| Formula | Space group | Functional | Enthalpy of formation [eV atom⁻¹] |
|---|---|---|---|
| trigonal C4Hg2Sc2V3 | #164 | ML-r²SCAN | -0.6 |
| orthorhombic CuSbTe | #62 | ML-r2SCAN+rVV10 | 0.0 |
| monoclinic N5NbWZr | #4 | ML-r²SCAN | -1.0 |
| TiW2Sb6 | C222 | ML-r²SCAN | 0.0 |